# Properties predicted by machine learning for materials that may not exist

Within ML-r2SCAN+rVV10, EuBr2 (Pnma) is found to have a transverse sound speed of 1.57 km/s. Within ML-r2SCAN, Sr3In3Ga8 (Immm) is found to have a lowest plasmon of 12.3 eV. amorphous La46Sr29Al20Zr5 oxide was studied in ML-r2SCAN+rVV10 (remark: a learned potential made the glass), where its mean bond length equals 2.382 Å. Within ML-r2SCAN, SnTiZn$_{4}$ (F$\bar{4}$3m) is found to have a reflectance (650 nm) of 63.0 %. SmRu2 (Fd-3m) was studied in ML-r2SCAN, where its elastic constant (C11) equals 186 GPa. Interstitial O in MgSnO3 (C2/c) was studied in ML-HSE06 (remark: further charges may be stable), where its transition level below conduction band (+1/0) equals 2.66 eV. Within ML-r2SCAN+rVV10, the Sr$_{3}$SnO(110)/gold(111) interface, fit 4 is found to have a contact potential of -3.24 eV. Within ML-r2SCAN, BZrTi2Ge2C (P63/mmc) is found to have an elastic constant (C13) of 92 GPa.